# ML estimates for materials that may not exist

formula & space group & theory & hole effective mass m$_{h}$* [m_e] \\
\hline
Zn$_{3}$Ga$_{3}$S$_{8}$ & P$\bar{3}$, No. 147 & ML-r²SCAN+rVV10 & 2.33 \\
Ba$_{5}$Sb$_{3}$H$_{2}$ & Cmc2$_{1}$, No. 36 & ML-r²SCAN+rVV10 & 1.30 \\
AgZnBSe$_{3}$ & I2$_{1}$2$_{1}$2$_{1}$, No. 24 & ML-r²SCAN+rVV10 & 0.84 \\
Y$_{16}$MnW$_{7}$O$_{48}$ & P1, No. 1 & ML-DFT (r2SCAN) & 15.9 \\
Rb$_{2}$SrTa$_{2}$O$_{7}$ & I4/mmm, No. 139 & ML-DFT (r2SCAN) & 3.8 \\
SiTe$_{4}$O$_{4}$F$_{20}$ & I$\bar{4}$, No. 82 & ML-r²SCAN+rVV10 & 31.6 \\
LuInCu4Se2S3 & C2/c & ML-DFT (r2SCAN) & 1.01 \\
Cs4Ir6Te13 & C2/c & ML-r²SCAN+rVV10 & 1.21 \\
Ca$_{2}$MnAl$_{2}$Si$_{3}$O$_{13}$ & P2$_{1}$/m, No. 11 & ML-r²SCAN+U & 8.7 \\
Na4HBr2I & P2/m & ML-r²SCAN+rVV10 & 2.96 \\
K$_{2}$Np$_{3}$O$_{8}$(SeO$_{3}$)$_{2}$ & Cmc2$_{1}$, No. 36 & ML-r²SCAN+U & 18.3 \\
LuRhO$_{3}$ perovskite & - & ML-DFT (r2SCAN) & 2.49 \\
SrCaPtTiO$_{6}$ & F$\bar{4}$3m, No. 216 & ML-DFT (r2SCAN) & 2.12 \\
NbSn$_{18}$As$_{2}$O$_{3}$F$_{45}$ & P3$_{1}$21, No. 152 & ML-DFT (r2SCAN) & 9.6 \\
AgCd$_{2}$AlTe$_{4}$ & I$\bar{4}$, No. 82 & ML-r²SCAN+rVV10 & 0.63 \\
NaAsSe2 & Cc & ML-r²SCAN+rVV10 & 1.64 \\
Sc$_{8}$GeBi$_{2}$Te$_{12}$S$_{5}$ & C2/m, No. 12 & ML-r²SCAN+rVV10 & 0.58 \\
copper diphosphide (CuP$_{2}$) & P1, No. 1 & ML-DFT (r2SCAN) & 0.69 \\
C$_{13}$H$_{11}$InO$_{3}$S & P$\bar{1}$, No. 2 & ML-r²SCAN+rVV10 & 7.7 \\
YSb$_{2}$Se$_{4}$Br & C2/m, No. 12 & ML-r²SCAN+rVV10 & 0.72 \\
Te$_{2}$H$_{4}$Cs$_{2}$N$_{8}$O$_{2}$ & P2$_{1}$/c, No. 14 & ML-r²SCAN+rVV10 & 4.0 \\
K$_{2}$HgSiTe$_{4}$ & I$\bar{4}$2m, No. 121 & ML-r²SCAN+rVV10 & 0.77 \\
PdSn3O8 & R-3m & ML-r²SCAN+U & 3.15 \\
HgScC$_2$O$_6$ & P$\bar{1}$ & ML-DFT (r2SCAN) & 4.1 \\
C$_{7}$H$_{12}$Cl$_{6}$N$_{6}$O$_{6}$ & C2, No. 5 & ML-r²SCAN+rVV10 & 10.2 \\
Sr$_{4}$FeCrO$_{8}$ & Cmmm, No. 65 & ML-r²SCAN+U & 2.58 \\
SrSc5TiGaO12 & P-4 & ML-DFT (r2SCAN) & 4.3 \\
Ca4Ta6O19 & P-1 & ML-r²SCAN+rVV10 & 4.9 \\
AgGaGeS4 & I-4 & ML-DFT (r2SCAN) & 1.79 \\
SrTiVPO$_{8}$ & Fmm2, No. 42 & ML-DFT (r2SCAN) & 3.7 \\
C$_{4}$H$_{16}$N$_{2}$O$_{10}$ & P$\bar{1}$, No. 2 & ML-r²SCAN+rVV10 & 14.2 \\
CH$_{3}$EuO$_{7}$Se & P4$_{3}$, No. 78 & ML-r²SCAN+rVV10 & 10.8 \\